Rough figures, taken from calculations and perturbed at random

We ran approximate HSE06 on a nearest-neighbor pair of Ti at a Hf site and Ca replacing a Hf atom in monoclinic HfO2 (remark: the host may rearrange around Ca_Hf–Ti_Hf(+2); the host may rearrange around Ca_Hf(0)) and found that its fixed-charge binding energy (q = +2) is 0.94 eV. When a nearest-neighbor pair of phosphorus on the silicon site and a P_Si substitution in α-quartz SiO2 is calculated with approximate HSE06 (remark: the host may rearrange around P_Si–P_Si(0)), the +2/0 level relative to the VBM is 3.76 eV. When one Si atom in place of a host Hf atom and Sc substituting for Hf side by side in HfZrO4 (space group Pc) (an ordered alloy) is calculated with approximate HSE06, the transition level above valence band (0/-1) is 1.76 eV. We ran approximate HSE06 on the Li_i defect immediately neighbouring Al occupying one Si site in silicon and found that its binding energy (positive if they attract) (between neutral defects) is 1.83 eV. We ran approximate HSE06 on Y at a site normally held by Zr immediately neighbouring Ge occupying one Zr site in monoclinic ZrO2 (space group P21/c) and found that its binding energy with pair and constituents neutral is 0.48 eV. We ran approximate HSE06 on Li on Al's site next to Y on Al's site in wurtzite AlN and found that its binding energy with the Fermi level at mid-gap is 0.35 eV. When interstitial In atoms carrying total charge +1 in ZnTe (space group F-43m) (zinc-blende) is calculated with approximate r2SCAN (remark: The lowest form's or the saddle's largest moves, in the smaller cell and then in HSE06, add up to over 0.8 Å, so HSE06's value is less sure), the rate-limiting migration barrier (in all three dimensions) is 0.33 eV. We ran approximate HSE06 on substitutional Na on the Cd site as a nearest neighbour of Na occupying one Cd site in zinc-blende CdTe (remark: a lower state of Na_Cd–Na_Cd(0) may be missing) and found that its binding energy for all-neutral constituents is 0.74 eV. We ran approximate HSE06 on the In monovacancy directly beside a single W atom replacing In in cubic In2O3 and found that its complex binding energy with E_F at the conduction band's bottom is 3.91 eV. When F on O's site next to N on O's site in α-Al2O3 is calculated with approximate HSE06 (remark: F_O–N_O(+4) may not be converged; the host may rearrange around F_O–N_O(+4)), the complex binding energy, F_O(+1) + N_O(+3) → F_O–N_O(+4) is -0.76 eV. When interstitial H as a nearest neighbour of F substituting for N in wurtzite GaN (space group P63mc) is calculated with approximate HSE06, the neutral complex dissociation energy is 2.34 eV. When one N atom in place of a host O atom with Ge at a site normally held by La as its nearest neighbour in hexagonal La2O3 is calculated with approximate HSE06, the depth of the +2/0 level below the CBM is 3.35 eV. When substitutional As on the Si sublattice paired with P in place of one Ge atom in SiGe, ordered as zinc blende (the real alloy is random) is calculated with approximate HSE06 (remark: As_Si–P_Ge can rearrange into a lower defect), the binding energy for all-neutral constituents is 0.66 eV. We ran approximate HSE06 on Al on Ga's site next to Li on Ga's site in β-Ga2O3 and found that its binding energy of the -2 complex is 0.35 eV. When the nearest-neighbour pair of a single C interstitial and C at an interstitial site in 4H-SiC is calculated with approximate HSE06, the distance of the +2/+1 level below the conduction band is 3.05 eV. When interstitially diffusing Br carrying total charge -1 in bulk 2H-WSe2 is calculated with approximate r2SCAN (remark: r2SCAN's barrier changed by -0.36 eV from the smaller supercell to the larger, so it may not be converged in the cell's size), the migration barrier (within the (0 0 1) plane) is 1.41 eV. We ran approximate HSE06 on the B_Ge-N_Ge pair in germanium and found that its stabilization energy of the pair in B_Ge(-1) + N_Ge(-1) + 2 e⁻ → B_Ge–N_Ge(-4) is -0.66 eV. When Mg at a site normally held by Al as a nearest neighbour of the N_O substitutional defect in rhombohedral LaAlO3 (space group R-3c) is calculated with approximate HSE06 (remark: Mg_Al–N_O(+1) has rearranged away from the named sites; the host may rearrange around Mg_Al–N_O(+1)), the ε(+2/+1) − E_V is 1.31 eV. We ran approximate HSE06 on P on Ge's site next to Si on Ge's site in alpha-quartz GeO2 (space group P3121) and found that its charge-neutral pair binding energy is -0.19 eV. We ran approximate HSE06 on a complex of Ga on the Mg sublattice and substitutional Li on the Mg site at nearest-neighbour separation in rock-salt MgO and found that its ε(0/-2) referenced to the valence band edge is 6.22 eV. When the nearest-neighbour configuration of an empty B lattice site and the Mg_B substitutional defect in BN (space group F-43m) is calculated with approximate HSE06 (remark: Mg_B–v_B can rearrange into a lower defect), the charge-conserving binding energy for Mg_B(-1) + v_B(0) → Mg_B–v_B(-1) is 0.23 eV. When a complex of Se occupying one As site and a single O atom replacing As at nearest-neighbour separation in ZB GaAs is calculated with approximate HSE06, the binding energy (positive if they attract) (O_As(+1) + Se_As(+1) → O_As–Se_As(+2)) is -0.21 eV. We ran approximate HSE06 on a complex of a vacant Zn site and a single Zn vacancy at nearest-neighbour separation in zinc-blende ZnSe (space group F-43m) (remark: v_Zn–v_Zn can rearrange into a lower defect) and found that its energy gain upon v_Zn(-2) + v_Zn(-2) → v_Zn–v_Zn(-4) is -2.2 eV. When a complex of a lithium atom occupying a zinc site and a vacancy on the oxygen site in wurtzite ZnO (space group P63mc) is calculated with approximate HSE06 (remark: a level of Li_Zn(0) may be missing; Li_Zn probably holds its hole too weakly here), the binding energy (positive if they attract) (between neutral defects) is 2.37 eV.